ML estimates for possibly hypothetical materials (not first-principles results):

When Sr2AlSnS5 (Cmc21) is calculated with ML-r²SCAN, the resistivity times mean free path along worst axis is 181 ×10⁻¹⁶ Ω m².
When NaScFe3Pt3 (Pm) is calculated with ML-r²SCAN, the least unscreened plasma energy over polarisations is 2.74 eV.
We ran ML-r²SCAN on CaScPd2 (R-3m) and found that its unscreened plasma energy of free electrons is 5.18 eV.
When B19H15N3O2 (P-1) is calculated with ML-r²SCAN+rVV10, the distance to the next valence band is 0.034 eV.
We ran ML-r²SCAN on La6BSb5 (C2/m) and found that its interband ε2 (0.5 eV) is 11.5.
When Zn2Cu4SnGeTe4S4 (I-42m) is calculated with ML-DD-r²SCANH with spin-orbit coupling, the excess of the least direct gap over the band gap by DD-r2SCANH is 0.010 eV.
We ran ML-r²SCAN on CoAgPd2As2 (Ibam) and found that its reflectance (550 nm) is 47.8 %.
When Ca9OsRu2O15 (R3) is calculated with ML-r²SCAN+U, the largest atomic moment is 1.25 μB.
When Ca2Mg3Cd3C8S24 (P-6m2) is calculated with ML-r²SCAN, the strongest infrared line is 1138 cm-1.
When Au3VS4 (Pmn21) is calculated with ML-r²SCAN shifted to the HSE06 gap, the birefringence at 589 nm is 0.55.
When LaAg6Sb2 (P4/mmm) is calculated with ML-r²SCAN, the absorption of a small sphere in water (700 to 1350 nm) is 6.25 μm²/μm³.
When CaBi2ZrS6 (C2) is calculated with ML-r²SCAN, the estimated gap slope with log volume is 2.45 eV.